{"compound": "Sb (0001) contact to 1L WSe₂", "method": "ML-r2SCAN+rVV10", "unrelaxed work of separation W_sep [J m⁻²]": 0.26}
{"compound": "KAg7As8Se14S2", "space_group": "Cc", "system": "As on Ag's site, in the growth that favours it most", "method": "ML-r2SCAN with HSE06 band edges", "remark": "further charges may be stable", "defect formation energy with E_F halfway between the VBM and CBM [eV]": 1.00}
{"compound": "rhombohedral Fr₄RbLa₂TlF₁₂", "space_group": "#146", "method": "ML-HSE06", "predicted bandgap energy [eV]": 6.08}
{"compound": "hexagonal Ru₃Ni(0001) slab", "space_group": "#187", "method": "an ML model of the study of adsorption in HSE06+D4 (starting from r2SCAN's structures)", "S* adsorption energy ΔE_ads (hybrid DFT, HSE06+D4) [eV]": -2.62}